# Approximate values from a learned model for known or invented materials (not first-principles results)

α-Ga2O3 (0001) covered by Zr5Si3
functional: ML-DFT-r2SCAN
interface energy: -3.47 J/m²

AlAs (001) covered by Ni2In3
functional: ML-DFT-r2SCAN
interface energy: 1.02 J/m²

β-Ga2O3 (100) covered by FeAs
functional: ML-DFT-r2SCAN
interface energy: 1.87 J/m²

6H-SiC (000-1) covered by Sc3CoC4
functional: ML-DFT-r2SCAN
interface energy: 1.49 J/m²

AlGaAs2 (001) covered by CuTe
functional: ML-DFT-r2SCAN
interface energy: 0.55 J/m²

In2AsP (110) covered by Rh2Sn
functional: ML-DFT-r2SCAN
interface energy: 0.34 J/m²

AlGaAs2 (110) covered by ScAs
functional: ML-DFT-r2SCAN
interface energy: 0.86 J/m²

Si (110) covered by Mo2B, with segregated Cl
functional: ML-DFT-r2SCAN
interface energy: 1.04 J/m²

AlGaSb2 (110) covered by NbGe2
functional: ML-DFT-r2SCAN
interface energy: 1.11 J/m²

ZnSe (001) covered by TaB2
functional: ML-DFT-r2SCAN
interface energy: 1.05 J/m²

InP (100) covered by CoAl
functional: ML-DFT-r2SCAN
interface energy: 1.17 J/m²

GaP (100) covered by Ni3Sn4
functional: ML-DFT-r2SCAN
interface energy: 0.95 J/m²

SiGe (110) covered by Zr
functional: ML-DFT-r2SCAN
interface energy: -1.82 J/m²

Si (100) covered by Fe3Si
functional: ML-DFT-r2SCAN
interface energy: 2.33 J/m²

AlAs (001) covered by ZrNi
functional: ML-DFT-r2SCAN
interface energy: 0.21 J/m²

InP (100) covered by La2Sb
functional: ML-DFT-r2SCAN
interface energy: -1.46 J/m²

F-terminated diamond (110) covered by TiPt8
functional: ML-DFT-r2SCAN
interface energy: -2.90 J/m²

AlGaAs2 (110) covered by YPt3
functional: ML-DFT-r2SCAN
interface energy: 0.23 J/m²

ZnS (001) covered by Ho
functional: ML-DFT-r2SCAN
interface energy: -3.96 J/m²

Ga2AsP (001) covered by Sc5Sn3
functional: ML-DFT-r2SCAN
interface energy: -0.73 J/m²

4H-SiC (0001) covered by RuB2
functional: ML-DFT-r2SCAN
interface energy: 1.77 J/m²

diamond (110) covered by PtSn
functional: ML-DFT-r2SCAN
interface energy: 4.62 J/m²

VGe2 on GaN(10-10)
functional: ML-DFT-r2SCAN
interface energy: 1.64 J/m²

WC on BeTe(001)
functional: ML-DFT-r2SCAN
interface energy: 2.83 J/m²

CdS (0001) covered by ScRu
functional: ML-DFT-r2SCAN
interface energy: -1.18 J/m²

6H-SiC (000-1) covered by PtSi
functional: ML-DFT-r2SCAN
interface energy: 1.33 J/m²

Ga2AsP (001) covered by NbH2
functional: ML-DFT-r2SCAN
interface energy: 0.95 J/m²

InAlP2 (001) covered by VAu2
functional: ML-DFT-r2SCAN
interface energy: 0.59 J/m²

SiGe (110) covered by Sn4As3
functional: ML-DFT-r2SCAN
interface energy: 0.58 J/m²

c-BN (001) covered by Ti5Ge3
functional: ML-DFT-r2SCAN
interface energy: 3.05 J/m²

Si (110) covered by VB, with segregated Se
functional: ML-DFT-r2SCAN
interface energy: 1.62 J/m²

Y3Si5 on GaN(10-10)
functional: ML-DFT-r2SCAN
interface energy: 0.33 J/m²